Crystal; Symmetry; System; Functional; Result
LuAlCO (101̄0) surface; P6₃mc, #186; from the bulk band edges; ML-HSE06 hybrid DFT; ionization potential 4.24 eV
Cu₈ZnAl₂; P1̄, #2; -; ML-r2SCAN meta-GGA; resistivity at 300 K 5.2 μΩ cm
Ba₂CoF₆; I4/mmm, #139; -; ML-r2SCAN+U; formation energy -3.60 eV/atom
Sr2SnSi4O12; P4/nbm; -; ML-r2SCAN meta-GGA; bulk modulus 121 GPa